ML-DFT (r2SCAN) gives Rb2(B2H7)(BH4) (P1) a B_0 of 10.3 GPa. ML-DFT (r2SCAN) gives CrNaSe2 (P-3m1) a clamped-ion permittivity ε_∞ computed with the r2SCAN functional of 7.90. ML-DFT (r2SCAN) gives dilute-limit Si incorporation in Ti (P63/mmc) an E_sol relative to the pure solute element of -1.37 eV. an ML model of a learned potential predicts that amorphous Si0.96Al0.04O1.44N0.36 has a mass per unit volume of 2.43 g/cm^3. ML-r2SCAN+rVV10 predicts that amorphous Si0.68B0.17Sr0.15O0.64N0.75 (remark: a learned potential made the glass) has a density (d) of 2.94 g/cm^3. ML-r2SCAN+rVV10 predicts that amorphous Mg53Si38H9 oxide (remark: a learned potential made the glass) has a modulus of elasticity of 99 GPa. ML-DFT-PBEsol predicts that MnPtZn4 (P21/m) has a bulk resistivity at room temperature of 27.3 micro-ohm cm. ML-DFT (r2SCAN) predicts that InO_x-inserted amorphous SiO2/HfO2 (remark: a learned potential made the glass; this method failed a lab check; the HfO2 is largely crystalline) has a threshold voltage shift of -0.168 V. ML-r2SCAN+rVV10 with HSE06 band edges gives Bi (0001) on top of YNiSb (100) (remark: this method failed a lab check) a Schottky barrier to the conduction band of 0.20 eV. ML-r2SCAN+U+rVV10 gives Na4SnCl6F (I-4m2) an effective mass of holes of 4.3 m₀. ML-DFT (r2SCAN) predicts that Cu8Mg2PdPt (F-43m) has a B_0 of 145 GPa. ML-DFT (r2SCAN) gives Cr3Nb13 (Amm2) a bulk resistivity at room temperature of 30.4 micro-ohm cm. ML-r2SCAN+rVV10 predicts that amorphous (SnO2)0.551(SiO2)0.326(Ga2O3)0.124 (remark: a learned potential made the glass) has a density (d) of 4.99 g/cm^3. ML-r2SCAN+rVV10 with HSE06 band edges predicts that HfIr3 (110) on top of CuGaS2 (110) (remark: this method failed a lab check) has a Schottky barrier to the conduction band of 1.02 eV. ML-DFT (r2SCAN) predicts that amorphous Bi51W49 (at.%) (remark: a learned potential made the glass) has a formation energy per atom (E_form) of 0.40 eV atom⁻¹. ML-r2SCAN+rVV10 with HSE06 band edges gives P incorporated on the Se sublattice in Ag2BaSe4Sn (I222) (remark: further charges may be stable) a (0/1+) CTL above the VBM of 0.01 eV.